Calculated results with some random noise added

zinc-blende InP (F-43m), Mg on In's site next to a vacancy of In / approximate DFT-HSE06 (remark: Mg_In–v_In(0) can rearrange into a lower defect; the host may rearrange around Mg_In–v_In(0); Mg_In–v_In can rearrange into a lower defect) / (0/-3) defect level below the bottom of the conduction band 0.27 eV
GaAs (gallium arsenide), Cu on the Ga site paired with Mg on the Ga site / approximate DFT-HSE06 / (-1/-2) defect level below the bottom of the conduction band 0.73 eV
HfZrO4 (Pc), Ta on Hf's site next to a vacancy of Zr, an ordered alloy / approximate DFT-HSE06 (remark: Ta_Hf–v_Zr can rearrange into a lower defect) / (-1/-3) defect level below the bottom of the conduction band 3.77 eV
wurtzite GaN (P63mc), In on Ga's site next to a vacancy of Ga / approximate DFT-HSE06 (remark: In_Ga–v_Ga(+1) can rearrange into a lower defect; In_Ga–v_Ga can rearrange into a lower defect) / donor ionization energy (+1/0) 2.65 eV
2H-tungsten diselenide, Mo on the W site paired with a vacancy on the W sublattice / approximate DFT-HSE06 / (-1/-2) defect level below the bottom of the conduction band 0.03 eV
monoclinic hafnium oxide (P21/c, #14), Al on the Hf site paired with Si on the Hf site / approximate DFT-HSE06 (remark: the host may rearrange around Al_Hf–Si_Hf(+1)) / donor ionization energy (+1/0) 5.14 eV
monoclinic zirconia, Nb on the Zr site / approximate DFT-HSE06 / donor ionization energy (+1/0) 1.28 eV
hexagonal lanthanum oxide (P-3m1, #164), Y on the La site paired with the H interstitial / approximate DFT-HSE06 / (+1/-1) defect level below the bottom of the conduction band 1.72 eV